# A fitted model's guesses for real and hypothetical materials

- Al2Fe21C6 (Fmm2): ML-r2SCAN elastic shear modulus 88 GPa